Estimates from a network trained on simulations for materials that may not exist (not simulated directly)

Within ML-r2SCAN, Hf₄N₄NbPSc₄Sn₂ in P-6m2 is found to have a bulk modulus K of 154 GPa.